Estimated by a model fitted to DFT

ML-predicted r2SCAN+rVV10 gives Nb3Sn(110) [Pm-3n]/TmMg(110) [Pm-3m] a separation work of 3.1 J/m². ML-predicted r2SCAN+rVV10 predicts that Y4C5(010) [Pbam]/Ni3C(10-14) [R-3c] has a separation work of 3.56 J/m².